Estimated by a model fitted to DFT

| crystal | method | remark | work of separation [J m⁻²] |
|---|---|---|---|
| ZrC(110)/Ca(001) interface | ML-r2SCAN+rVV10 | this method has passed no lab check, and failed one on pairs that react | 2.73 |
| Ca-terminated CaTiO3(010)/Ti(0001) interface | ML-r2SCAN+rVV10 | this method failed a lab check: a work of adhesion's change between two substrates | 1.86 |